Approximate values from a learned model for possibly hypothetical materials (not first-principles results)

ML-DD-r2SCANH with spin-orbit coupling run on TaLiI6 (#148) finished: estimated VBM–CBM gap = 1.54 eV
ML-HSE06 run on ScZn3K2F12 (#166) finished: estimated VBM–CBM gap = 0.00 eV